AuRe on amorphous Al2O3 was studied in ML-r²SCAN (remark: a learned potential made the glass), where its work of separation with slabs frozen at the interface geometry equals 0.54 J/m². Within ML-r²SCAN, crystalline HfMo on amorphous ZrO2 (remark: a learned potential made the glass) is found to have a work of separation with slabs frozen at the interface geometry of 4.16 J/m². Within ML-r²SCAN, Re3Cr on amorphous HfO2 (remark: a learned potential made the glass) is found to have a work of separation with slabs frozen at the interface geometry of 2.90 J/m². Within ML-r²SCAN, the a-HfSiO4–W3Nb interface (remark: a learned potential made the glass) is found to have a work of separation with slabs frozen at the interface geometry of 1.97 J/m². Within ML-r²SCAN, Cd3Al on amorphous SiO2 (remark: a learned potential made the glass) is found to have a work of separation with slabs frozen at the interface geometry of 0.16 J/m². largely disordered CaCd on amorphous ZrO2 was studied in ML-r²SCAN (remark: a learned potential made the glass), where its work of separation with slabs frozen at the interface geometry equals 3.20 J/m². the a-Al2O3–crystalline Ta3ZrN4 interface, with 2 O/nm² at the interface was studied in ML-r²SCAN (remark: a learned potential made the glass), where its work of separation with slabs frozen at the interface geometry equals 1.72 J/m². Within ML-r²SCAN, the a-HfO2–Tc3Ir interface (remark: a learned potential made the glass) is found to have a work of separation with slabs frozen at the interface geometry of 2.52 J/m².